Machine-learning estimates, not calculations

Compound, Case, Functional, Remark, -1/-2 level relative to the VBM [eV]
monoclinic HfO2, In on the Hf site next to substitutional Si on the O sublattice, ML-estimated HSE06, shallow levels aren't counted, 3.55